However they are worded, all statements below give machine-learned estimates of the named method's results, not calculations or measurements. Some random noise has been added.

The ML-estimated r2SCAN work of separation (relaxed separated slabs minus the joined interface, per unit area, with the impurity on its preferred side) for the Bi(0001)/CuAl2-type Ta2Si(101) interface with a sheet density of 7.4e14 Mn atoms per cm² (remark: not checked against measurements) is 1.8 J/m2.
Method: ML-estimated r2SCAN+rVV10; property: relaxed work of separation; structure: β-silicon nitride-type Si3N4(10-10) covered first with 1.0e15 atoms/cm² of F and then with Al(111) (remark: this method failed its lab check); value: 2.6 J/m2.
According to ML-estimated r2SCAN+rVV10, the relaxed work of separation for the interface between Ru(0001) and fluorite-type CaF2(111) containing an amount of N equivalent to 3/4 ML (remark: this method failed a lab check: a work of adhesion's change between two substrates) equals 0.4 J/m2.
The ML-estimated r2SCAN prediction for the relaxed work of separation (cost per unit area of detaching the film, with the impurity on the more favourable face) of the interface between Cu(111) and TaN-ended TaN(11-21) (ε-TaN structure) containing F at 1/3 monolayer coverage (remark: not checked against measurements) is about 0.19 J/m².
ML-estimated r2SCAN+rVV10 relaxed separation work for Ni(001) deposited over 13.5 Cl atoms per square nanometre on baddeleyite-type ZrO2(-111) (remark: this method failed a lab check: a work of adhesion's change between two substrates): about 0.9 J/m2.
For Zn(0001) in contact with rutile-type TiO2(110) across an interface containing 1/2 ML of H (remark: not checked against measurements), the work of separation (relaxed separated slabs minus the joined interface, per unit area, with the impurity on its preferred side) at the ML-estimated r2SCAN level of theory is 0.25 J/m².
The predicted work of separation (relaxed, with the impurity staying on whichever surface gives the lower energy) for an overlayer of Cd(0001) on MoSi2(110) (molybdenum disilicide structure) with N impurities at 7.6e14 cm⁻² at the buried interface (remark: not checked against measurements), using ML-estimated r2SCAN, is 0.64 J/m2.
Entry for a film of TiN(001) on anti-CdI2-type Ta2C(01-12) with B at 13.3 atoms per nm² at the interface (remark: this method has passed no lab check, and failed one on pairs that react): ML-estimated r2SCAN+rVV10 relaxed interfacial work of separation = 2.6 J/m².
The predicted relaxed separation work for the Ga(010)-on-CrB-type TaB(111) interface carrying an amount of C equivalent to 0.56 ML (remark: this method has passed no lab check, and failed one on pairs that react), using ML-estimated r2SCAN+rVV10, is about 1.8 J/m2.
ML-estimated r2SCAN interfacial work of separation (both surfaces relaxed, impurity retained by the one that binds it more strongly) for the Os(0001)/BeO(11-20) (wurtzite structure) interface with Cl at a dose of 8.6e14 cm^-2 (remark: not checked against measurements): 0.2 J/m2.
